Task: estimate the ML-r2SCAN result for the Ga<sub>15</sub>SbAs<sub>16</sub> (100) surface (I-43m).
Answer: WF 4.7 eV

Q: What does ML-r²SCAN+U give for NiIn<sub>3</sub>O<sub>6</sub> (P-1)?
A: The bulk modulus K is 170 GPa.

Q: What does ML-r2SCAN give for AcOI (P4/nmm) (at a temperature of 300 K)?
A: The phonon thermal conductivity of the isotopically pure crystal is 4 W/(m·K).

Q: What does an ML model of a dielectric-dependent hybrid with spin–orbit coupling give for the junction between Ca<sub>0.5</sub>Pb<sub>0.5</sub>Zr<sub>0.5</sub>Ge<sub>0.5</sub>O<sub>3</sub> and SrSnO<sub>3</sub> on KTaO<sub>3</sub>(001) (remark: this method failed a lab check)?
A: The conduction band step from the first layer to the second layer is -1.7 eV.

Q: What does ML-r2SCAN give for a dilute solid solution of tantalum in Al?
A: The solution energy referenced to the solute's elemental chemical potential is -0.7 eV.

Task: estimate the ML-r2SCAN result for crystalline W<sub>3</sub>Cr/a-HfO<sub>2</sub>, with 7 interfacial O atoms per nm² (remark: a learned potential made the glass; this method failed a lab check).
Answer: effective work function of the metal on the dielectric 4.3 eV

Q: What does ML-r²SCAN with hybrid band edges give for InSb covered by a-Ta<sub>0.9</sub>Hf<sub>0.1</sub>O<sub>2.45</sub> (remark: a learned potential made the glass; this method failed a lab check)?
A: The CBO (insulator relative to the semiconductor) is 2.4 eV.

Task: estimate the ML-r2SCAN result for the body-centered cubic Sr (321) surface.
Answer: surface energy γ 0.4 J m-2